Formula  Symmetry  Functional  Remark  Estimated band gap Eg [eV]
Ca3Ti8Cd3Sn2O26  C2  ML-G0W0 with spin-orbit coupling  -  4.8
Ba2Cd3Bi4  Fm-3m  ML-HSE06  -  0.0
C5H4O2  Pna21  ML-HSE06  -  3.9
HfTa7Al8Ni8  P1  ML-HSE06  -  0.0
TcTe7S4O27Cl  P1  ML-GW (G0W0@r²SCAN)  -  3.8
ordered ScAgSn0.25Ge0.75S3  C2/c  an ML model of an optimally tuned hybrid with spin-orbit coupling  -  1.9
Cs2SnO2  P-1  ML-HSEsol  -  2.3
K3TeS2  P-62m  ML-HSE06  -  1.2
BaZnSiS4  Ama2  ML-G0W0 with spin-orbit coupling  -  4.8
Hg2Zn2OF6  Fd-3m  ML-HSE06  -  2.3
Ga(GeN2)F  P21/m  ML-HSE06  -  3.6
MoFe3Al6Si2  P4/mmm  ML-HSE06  -  0.0
Sb18RuPt  P21  ML-QSGW  -  0.4
C6H8B2O4  P-1  ML-G0W0 with spin-orbit coupling  -  6.1
Ba2HgO2Cl2  C2/m  ML-HSE06  -  4.9
Nb2WSe6  C2/m  ML-HSE06  -  0.0
Pr6Ge2Mo3O22  R-3  ML-HSE06  4f levels left out  3.7
SrYMnCr2Ni18O28  F222  ML-HSE06  -  2.1
Mg2CuNbO6  P21/c  ML-HSE06  -  2.3
LiIn2Ga3Te2S4  Cc  ML-HSE06  -  1.9
Y2SnSe  R-3m  ML-HSE06  -  0.0
Ba3Cu4Si2  C2/m  ML-HSE06  -  0.0
Mg9W12(OH)2Se24I16  P3  ML-HSE06  -  1.7
CsFrSnBrCl5  Imm2  ML-G0W0 with spin-orbit coupling  -  4.9